Calculated results with some random noise added

## alpha-Al2O3, Vac_O–Y_Al
approximate HSE results
transition level above valence band (0/-1): 7.02 eV

## baddeleyite-type HfO2, Vac_Hf–F_O
approximate HSE results
remark: the host may rearrange around F_O–v_Hf(+2); a lower state of F_O–v_Hf(+2) may be missing; the host may rearrange around F_O–v_Hf(+1)
transition level above valence band (+2/+1): 0.71 eV

## β-Si3N4 [P63/m], Si on N's site next to Si on N's site
approximate HSE results
remark: Si_N–Si_N(-4) may not be converged; some electrons of Si_N–Si_N(-4) may be the host's own
transition level above valence band (-2/-4): 5.2 eV

## molybdenite (MoS2) [P63/mmc, #194], F_S–C_S
approximate HSE results
remark: at or just beyond a band edge in HSE06
transition level above valence band (+1/0): -0.63 eV

## h-BN [P63/mmc, #194], B_N defect
approximate HSE results
transition level above valence band (0/-1): 4 eV

## rutile SnO2, Nb_Sn–N_O
approximate HSE results
transition level above valence band (+1/0): 1.28 eV

## alpha-quartz SiO2 [P3221], vacancy of Si next to interstitial Li
approximate HSE results
remark: the atom fills the vacancy; v_Si–Li_i(-3) may not be converged
transition level above valence band (-2/-3): 4.81 eV

## β-Ga2O3, N_O–In_Ga
approximate HSE results
transition level above valence band (+1/0): 1.51 eV

## alpha-GaN, As_N defect
approximate HSE results
transition level above valence band (+1/0): 0.6 eV

## HfZrO4 [Pc, #7], N_O–La_Zr, long-range-ordered alloy
approximate HSE results
transition level above valence band (+2/+1): 1.32 eV

## 4H-SiC [P63mc], Cl on C's site next to interstitial H
approximate HSE results
transition level above valence band (0/-1): 3.41 eV

## C-type Y2O3, O_i defect
approximate HSE results
transition level above valence band (0/-2): 2.43 eV

## InGaZnO4 [P2/m, #10], Vac_O–N_O, long-range-ordered alloy
approximate HSE results
transition level above valence band (+1/-1): 2.82 eV

## Si-I, C_i–Al_Si
approximate HSE results
remark: Al_Si–C_i(+1) can rearrange into a lower defect; Al_Si–C_i can rearrange into a lower defect
transition level above valence band (+1/0): 0.84 eV

## rock-salt MgO, H_i–Na_Mg
approximate HSE results
transition level above valence band (0/-2): 5.36 eV

## zircon (ZrSiO4), Vac_O defect
approximate HSE results
transition level above valence band (0/-1): 5.91 eV